ML estimates for possibly hypothetical materials (not calculations).

Cs3LuSi3O8(OH)2 (Pnma) was studied in ML-r²SCAN, where its electron band mass equals 0.46 m0. Within ML-r²SCAN+U, Rb3V2Mo2F15 (I4/mmm) is found to have an electron band mass of 23.5 m0. Within ML-r²SCAN, LaY(BO3)2 (Pmc2_1) is found to have an electron band mass of 6.5 m0. Within ML-r²SCAN, La13Bi3O24 (P1) is found to have an electron band mass of 2.47 m0. Within ML-HSE06 with spin-orbit coupling where it matters, over all directions, pyrochlore Dy2Sn2O7 is found to have an electron band mass of 0.35 m0. Within ML-r²SCAN+rVV10, Se5S3 (C2) is found to have an electron band mass of 0.81 m0. Sr2Cr18GaCoO33 (Pc) was studied in ML-r²SCAN+U, where its electron band mass equals 14.5 m0. Within ML-r²SCAN+rVV10, Ge26H28N6O4S2 (P3) is found to have an electron band mass of 1.39 m0. Within ML-r²SCAN, Sc2Ge2TeF13 (P-1) is found to have an electron band mass of 8.3 m0. Within ML-r²SCAN, RbCu2F5 (P2_1/c) is found to have an electron band mass of 13.6 m0. CsKPdH2 (I4mm) was studied in ML-r²SCAN, where its electron band mass equals 0.58 m0. Within ML-r²SCAN, C13H19NO5 (P4_2/nmc) is found to have an electron band mass of 7.7 m0. Within ML-r²SCAN, Sr3(BH4)3(BSe3) (Cmc2_1) is found to have an electron band mass of 0.91 m0. C18H17ClFNOS (P2_1) was studied in ML-r²SCAN+rVV10, where its electron band mass equals 6.9 m0. Fr3AmF8 (I4/mmm) was studied in ML-r²SCAN, where its electron band mass equals 28 m0. Within ML-r²SCAN+rVV10, Sn2TaO6 (P2/c) is found to have an electron band mass of 1.25 m0.